Calculated results with some random noise added

crystal, space group, system, theory, remark, result
bulk 2H-MoS2, -, "V_S-mediated O_S diffusion, net charge 0", approximate HSE06 hybrid DFT, "At the highest saddle the closed shell isn't the lowest electronic state; If the spin changes on the way, to 2 unpaired electrons, the barrier in r2SCAN could be as low as 2.74 eV; If the spin changes on the way, to 2 unpaired electrons, the barrier in HSE06 could be as low as 2.54 eV", barrier to migration along the (0 0 1) plane 3.25 eV
m-HfO2, -, Sn_Hf–Ti_Hf, approximate HSE06 hybrid DFT, -, ε(1−/3−) − Ev 4.91 eV
ZrO2, P21/c, "Pd migration by the interstitial mechanism, monoclinic, charge +2", approximate r2SCAN meta-GGA, -, barrier to migration along the (1 0 0) plane 3.18 eV
cubic diamond (C), -, Ge_C–S_C, approximate HSE06 hybrid DFT, -, acceptor ionization energy (0/1−) 4.94 eV
diamond cubic Si, -, Zn_Si–Si_i, approximate HSE06 hybrid DFT, Zn_Si–Si_i(+2) has rearranged away from the named sites; Zn_Si–Si_i(+1) has rearranged away from the named sites, Ec − ε(2+/1+) 1.04 eV
hexagonal La2O3, "P-3m1, trigonal", Zr_La, approximate HSE06 hybrid DFT, -, ε(1+/1−) − Ev 4.84 eV
wurtzite AlN, "P63mc, hexagonal", Li_Al, approximate HSE06 hybrid DFT, -, ε(1−/2−) − Ev 1.7 eV
beta-Si3N4, -, B_Si–C_Si, approximate HSE06 hybrid DFT, -, ε(2−/3−) − Ev 4.88 eV
bcc Nb, -, V_Nb-mediated Mn_Nb diffusion, approximate r2SCAN meta-GGA, -, energy barrier for three-dimensional migration 0.88 eV
bixbyite In2O3, Ia-3, C on O's site next to Mg on In's site, approximate HSE06 hybrid DFT, C_O–Mg_In(+3) has rearranged away from the named sites; at or just beyond a band edge in HSE06, ε(3+/0) − Ev 3.17 eV
3C-SiC, -, B_C–V_Si, approximate HSE06 hybrid DFT, B_C–v_Si(-1) can rearrange into a lower defect; v_Si can rearrange into a lower defect, Eb (energy released on pairing) for (B_C–V_Si)^1- from B_C^1- + V_Si^0 1.02 eV
HfZrO4, Pc, "Sc on Hf's site next to Ta on Hf's site, an ordered alloy", approximate HSE06 hybrid DFT, -, ε(1+/0) − Ev 0.96 eV
low quartz (SiO2), -, C_Si–Zr_Si, approximate HSE06 hybrid DFT, -, acceptor ionization energy (0/1−) 6.02 eV
C54 TiSi2, -, V_Ti-mediated W_Ti diffusion, approximate r2SCAN meta-GGA, "In r2SCAN the search met a form with two or more host atoms on other elements' sites, 1.3 eV under the path's top", energy barrier for three-dimensional migration 5.51 eV
cubic Y2O3, "Ia-3, cubic", V_O, approximate HSE06 hybrid DFT, at or just beyond a band edge in HSE06, ε(1−/2−) − Ev 6.11 eV
corundum (Al2O3), -, Mg_Al–N_O, approximate HSE06 hybrid DFT, Mg_Al–N_O(-2) is lower with its parts further apart, Eb (energy released on pairing) for Fermi level in the middle of the gap -0.82 eV